Neural-network predictions for materials that may not exist (not first-principles results).

Calculations on monoclinic NiGeO3 (space group C2/m) (at 300 K) with ML-r2SCAN+rVV10 yield a lattice thermal diffusivity of 8 mm²/s.

With ML-r²SCAN, we obtain for monoclinic Rb3AlO3 (space group C2/m) (at 300 K) a lattice thermal diffusivity of 0.6 mm²/s.

With ML-r²SCAN, we obtain for monoclinic calcium magnesium disilicate (space group C2/c) (at 300 K) a lattice thermal diffusivity of 3.1 mm²/s.

With ML-r²SCAN, we obtain for CaBSiO4F (space group C2/c) (at 300 K) a lattice thermal diffusivity of 2.3 mm²/s.

With ML-r²SCAN, we obtain for monoclinic H15C7N13O2 (space group C2/m) (at 300 K) a lattice thermal diffusivity of 1.1 mm²/s.

Calculations on orthorhombic Ba2SnS4 (space group Ama2) (at 300 K) with ML-r2SCAN+rVV10 yield a lattice thermal diffusivity of 0.5 mm²/s.

With ML-r²SCAN, we obtain for monoclinic Ir3SnP7 (space group P21/m) (at 300 K) a lattice thermal diffusivity of 7 mm²/s.

With ML-r²SCAN, we obtain for orthorhombic trilithium tantalate (space group Pnma) (at 300 K) a lattice thermal diffusivity of 2.8 mm²/s.

Calculations on CsAgPSe3 (space group P21/c) (at 300 K) with ML-r2SCAN+rVV10 yield a lattice thermal diffusivity of 0.29 mm²/s.

With ML-r²SCAN, we obtain for trigonal CaZrSeO6 (space group P-31c) (at 300 K) a lattice thermal diffusivity of 2.2 mm²/s.

Calculations on tetragonal Al13In4Ag5Se28 (space group I-4) (at 300 K) with ML-r2SCAN+rVV10 yield a lattice thermal diffusivity of 0.8 mm²/s.

With ML-r²SCAN, we obtain for triclinic TlBi3Te2AuI7 (space group P-1) (at 300 K) a lattice thermal diffusivity of 0.33 mm²/s.

With ML-r²SCAN, we obtain for rhombohedral LuSeF (space group R-3m) (at 300 K) a lattice thermal diffusivity of 2.2 mm²/s.

Calculations on In3AlP4 (space group P-43m) (at 300 K) with ML-r²SCAN yield a lattice thermal diffusivity of 25 mm²/s.

With ML-r²SCAN, we obtain for rhombohedral Sr3MoO6 (space group R-3) (at 300 K) a lattice thermal diffusivity of 2.5 mm²/s.

Calculations on cubic Sc3Cu3Bi4 (space group I-43d) (at 300 K) with ML-r²SCAN yield a lattice thermal diffusivity of 0.9 mm²/s.

Calculations on NaYbZnCl6 (space group C2/m) (at 300 K) with ML-r²SCAN yield a lattice thermal diffusivity of 0.6 mm²/s.

With ML-r2SCAN+rVV10, we obtain for BiSI (space group P3m1) (at 300 K) a lattice thermal diffusivity of 1.8 mm²/s.

With ML-r²SCAN, we obtain for trigonal Ca2H3Br (space group P-3m1) (at 300 K) a lattice thermal diffusivity of 1.2 mm²/s.

Calculations on rhombohedral Cs8Ga27As19 (space group R3) (at 300 K) with ML-r2SCAN+rVV10 yield a lattice thermal diffusivity of 1.0 mm²/s.

With ML-r²SCAN, we obtain for trigonal Sr2H3Br (space group P-3m1) (at 300 K) a lattice thermal diffusivity of 1.5 mm²/s.

With ML-r²SCAN, we obtain for tetragonal BaFeCu5S5 (space group I-42d) (at 300 K) a lattice thermal diffusivity of 0.6 mm²/s.

Calculations on Ca2Mo3O8 (space group P-1) (at 300 K) with ML-r2SCAN+U yield a lattice thermal diffusivity of 3.4 mm²/s.

With ML-r²SCAN, we obtain for Y2Hf3O9 (space group Fmmm) (at 300 K) a lattice thermal diffusivity of 1.5 mm²/s.

Calculations on orthorhombic C8H4N2 (space group Pmn21) (at 300 K) with ML-r2SCAN+rVV10 yield a lattice thermal diffusivity of 1.8 mm²/s.

Calculations on VYCoO6 (space group P-31c) (at 300 K) with ML-r2SCAN+U yield a lattice thermal diffusivity of 1.7 mm²/s.

With ML-r²SCAN, we obtain for triclinic YLiSe2 (space group P-1) (at 300 K) a lattice thermal diffusivity of 1.3 mm²/s.

With ML-r²SCAN, we obtain for hexagonal Sr3V2O3S4 (space group P63) (at 300 K) a lattice thermal diffusivity of 0.8 mm²/s.

Calculations on orthorhombic MgAu2O4 (space group Cmm2) (at 300 K) with ML-r2SCAN+rVV10 yield a lattice thermal diffusivity of 4 mm²/s.

Calculations on monoclinic RbV3O8 (space group P21/m) (at 300 K) with ML-r²SCAN yield a lattice thermal diffusivity of 0.8 mm²/s.

Calculations on NASICON-type KZP (at 300 K) with ML-r²SCAN yield a lattice thermal diffusivity of 0.7 mm²/s.

With ML-r²SCAN, we obtain for RbMgVO4 (space group Cmcm) (at 300 K) a lattice thermal diffusivity of 1.3 mm²/s.